Estimates for ideal, clean interfaces

With ML-predicted r2SCAN+rVV10, we obtain for Fm-3m ScB12(111) on C2/m MnPS3(001) (remark: this method failed a lab check: work of separation) an interfacial work of separation of 1.01 J m-2.